Values estimated by a neural network for known or invented materials (not simulated directly).

ML-r2SCAN with HSE06 band edges predicts that V on Po's site in Ti2PoO6 (space group Pnma) (in the growth that favours it most) (remark: further charges may be stable) has a defect formation energy with EF halfway between the VBM and CBM of 1.14 eV.

an ML model of the study of a defect (r2SCAN, against HSE06's band edges) predicts that the magnesium interstitial (Mgᵢ) in monoclinic IrN₂ (iridium dinitride) (space group P2₁/c, #14) (remark: further charges may be stable) has an E_f(defect) at EF = (EV + EC)/2 for the most favorable chemical potentials of 6.76 eV.

ML-r2SCAN with HSE06 band edges gives N on Se's site in GeSe2 (space group R-3) (in the growth that favours it most) (remark: further charges may be stable) a defect formation energy with EF halfway between the VBM and CBM of 2.72 eV.

an ML model of the study of a defect (r2SCAN, against HSE06's band edges) predicts that tin at the silicon position (Sn_Si) in monoclinic SiO₂ (silicon(IV) oxide) (space group P2₁/c, #14) (remark: further charges may be stable) has an E_f(defect) at EF = (EV + EC)/2 for the most favorable chemical potentials of 1.71 eV.

ML-r2SCAN with HSE06 band edges gives Zn on Si's site in Cu2ZnSiS4 (space group Pmn21) (in the growth that favours it most) (remark: further charges may be stable) a defect formation energy with EF halfway between the VBM and CBM of 0.80 eV.

an ML model of the study of a defect (r2SCAN, against HSE06's band edges) predicts that interstitial H in Ga7AlO12 (space group P-1) (remark: further charges may be stable) has an E_f(defect) at EF = (EV + EC)/2 for the most favorable chemical potentials of 0.18 eV.

an ML model of the study of a defect (r2SCAN, against HSE06's band edges, with one trapped carrier's self-interaction removed) gives the lithium interstitial (Liᵢ) in monoclinic Zn₃W₂O₉ (space group P2₁/m, #11) (remark: further charges may be stable) an E_f(defect) at EF = (EV + EC)/2 for the most favorable chemical potentials of 0.22 eV.

an ML model of the study of a defect (r2SCAN, against HSE06's band edges) gives lithium at the beryllium position (Li_Be) in monoclinic ZnBe₂Se₃ (space group Cc, #9) (remark: further charges may be stable) an E_f(defect) at EF = (EV + EC)/2 for the most favorable chemical potentials of -0.25 eV.

ML-r2SCAN with HSE06 band edges predicts that interstitial Mn in Na2MnZr2S6 (space group C2/m) (in the growth that favours it most) (remark: further charges may be stable) has a defect formation energy with EF halfway between the VBM and CBM of -0.16 eV.

ML-r2SCAN+rVV10 with HSE06 band edges predicts that the hydrogen interstitial (Hᵢ) in orthorhombic Hg₂BeTe₃ (space group Cmc2₁, #36) (under the most favorable growth conditions for the defect) (remark: further charges may be stable) has a defect formation energy with EF halfway between the VBM and CBM of 1.75 eV.

ML-r2SCAN+rVV10 with HSE06 band edges gives cadmium at the gallium position (Cd_Ga) in monoclinic AgGaTeSe (space group Cc, #9) (under the most favorable growth conditions for the defect) (remark: further charges may be stable) a defect formation energy with EF halfway between the VBM and CBM of 0.41 eV.

an ML model of the study of a defect (r2SCAN, against HSE06's band edges, with one trapped carrier's self-interaction removed) gives tin at the bismuth position (Sn_Bi) in hexagonal Bi₂Ge₃O₉ (space group P6₃/m, #176) (remark: further charges may be stable) an E_f(defect) at EF = (EV + EC)/2 for the most favorable chemical potentials of 1.61 eV.

ML-r2SCAN with HSE06 band edges gives Al on Ge's site in PtIn6Ge2O9 (space group Fm-3m) (in the growth that favours it most) (remark: further charges may be stable) a defect formation energy with EF halfway between the VBM and CBM of 0.40 eV.

ML-r2SCAN with HSE06 band edges gives bromine at the oxygen position (Br_O) in monoclinic Si₈Sn₃CO₁₇ (space group P2/c, #13) (under the most favorable growth conditions for the defect) (remark: further charges may be stable) a defect formation energy with EF halfway between the VBM and CBM of 2.07 eV.

ML-r2SCAN+rVV10 with HSE06 band edges gives nitrogen at the sulfur position (N_S) in triclinic NbS₃ (niobium trisulphide) (space group P-1, #2) (under the most favorable growth conditions for the defect) (remark: further charges may be stable) a defect formation energy with EF halfway between the VBM and CBM of 1.96 eV.

an ML model of the study of a defect (r2SCAN, against HSE06's band edges, with one trapped carrier's self-interaction removed) predicts that the hydrogen interstitial (Hᵢ) in monoclinic Ba₂V₂O₇ (barium divanadate) (space group C2/m, #12) (remark: further charges may be stable) has an E_f(defect) at EF = (EV + EC)/2 for the most favorable chemical potentials of 0.28 eV.

an ML model of the study of a defect (r2SCAN+rVV10, against HSE06's band edges) predicts that the hydrogen interstitial (Hᵢ) in rhombohedral KDyTe₂ (space group R-3m, #166) (remark: further charges may be stable) has an E_f(defect) at EF = (EV + EC)/2 for the most favorable chemical potentials of 1.90 eV.

ML-r2SCAN+rVV10 with HSE06 band edges predicts that sodium at the mercury position (Na_Hg) in rhombohedral HgIn₄As₄Se (space group R3m, #160) (under the most favorable growth conditions for the defect) (remark: further charges may be stable) has a defect formation energy with EF halfway between the VBM and CBM of 1.26 eV.

an ML model of the study of a defect (r2SCAN, against HSE06's band edges) predicts that interstitial Mg in ZnBeO2 (space group Pca21) (remark: further charges may be stable) has an E_f(defect) at EF = (EV + EC)/2 for the most favorable chemical potentials of 3.09 eV.

ML-r2SCAN+rVV10 with HSE06 band edges gives lithium at the zinc position (Li_Zn) in tetragonal ordered Mg₀.₅Zn₀.₅Se (space group I-42d, #122) (under the most favorable growth conditions for the defect) (remark: further charges may be stable) a defect formation energy with EF halfway between the VBM and CBM of 0.10 eV.

ML-r2SCAN+rVV10 with HSE06 band edges gives lithium at the zinc position (Li_Zn) in trigonal ordered ZnTe₀.₅Se₀.₅ (space group P3m1, #156) (under the most favorable growth conditions for the defect) (remark: further charges may be stable) a defect formation energy with EF halfway between the VBM and CBM of -0.13 eV.

ML-r2SCAN+rVV10 with HSE06 band edges gives antimony at the sulfur position (Sb_S) in tetragonal Bi₂OS₂ (space group P4/nmm, #129) (under the most favorable growth conditions for the defect) (remark: further charges may be stable) a defect formation energy with EF halfway between the VBM and CBM of 1.37 eV.

ML-r2SCAN with HSE06 band edges predicts that the hydrogen interstitial (Hᵢ) in orthorhombic Si (elemental silicon) (space group Cmcm, #63) (under the most favorable growth conditions for the defect) (remark: further charges may be stable) has a defect formation energy with EF halfway between the VBM and CBM of 1.91 eV.

ML-r2SCAN with HSE06 band edges predicts that W on Ta's site in Ta2O5 (space group C2/c) (in the growth that favours it most) (remark: further charges may be stable) has a defect formation energy with EF halfway between the VBM and CBM of -0.41 eV.

ML-r2SCAN+rVV10 with HSE06 band edges predicts that carbon at the phosphorus position (C_P) in orthorhombic CaZnP₁₄ (space group Pnma, #62) (under the most favorable growth conditions for the defect) (remark: further charges may be stable) has a defect formation energy with EF halfway between the VBM and CBM of 1.77 eV.

ML-r2SCAN with HSE06 band edges predicts that Cu on Al's site in Al4Ga3As7 (space group Ama2) (in the growth that favours it most) (remark: further charges may be stable) has a defect formation energy with EF halfway between the VBM and CBM of 0.74 eV.

ML-r2SCAN with HSE06 band edges gives nitrogen at the oxygen position (N_O) in orthorhombic ordered Mg₀.₇₅Zn₀.₂₅O (space group Pmmm, #47) (under the most favorable growth conditions for the defect) (remark: further charges may be stable) a defect formation energy with EF halfway between the VBM and CBM of 2.51 eV.

ML-r2SCAN with HSE06 band edges gives cobalt at the germanium position (Co_Ge) in monoclinic Ag₄HgGe₂S₇ (space group Cc, #9) (under the most favorable growth conditions for the defect) (remark: further charges may be stable) a defect formation energy with EF halfway between the VBM and CBM of 0.94 eV.

an ML model of the study of a defect (r2SCAN, against HSE06's band edges, with one trapped carrier's self-interaction removed) predicts that Al on Si's site in SiN2 (space group Pa-3) (remark: further charges may be stable) has an E_f(defect) at EF = (EV + EC)/2 for the most favorable chemical potentials of -1.21 eV.

ML-r2SCAN with HSE06 band edges gives nitrogen at the oxygen position (N_O) in NASICON-type NaHf₂(AsO₄)₃ (under the most favorable growth conditions for the defect) (remark: further charges may be stable) a defect formation energy with EF halfway between the VBM and CBM of 3.51 eV.

ML-r2SCAN with HSE06 band edges predicts that manganese at the lithium position (Mn_Li) in monoclinic LiBa₂ReN₄ (space group P2₁/m, #11) (under the most favorable growth conditions for the defect) (remark: further charges may be stable) has a defect formation energy with EF halfway between the VBM and CBM of -0.63 eV.

an ML model of the study of a defect (r2SCAN, against HSE06's band edges, with one trapped carrier's self-interaction removed) gives germanium at the sulfur position (Ge_S) in cubic ordered ZnSe₀.₈₇₅S₀.₁₂₅ (space group F-43m, #216) (remark: further charges may be stable) an E_f(defect) at EF = (EV + EC)/2 for the most favorable chemical potentials of 2.13 eV.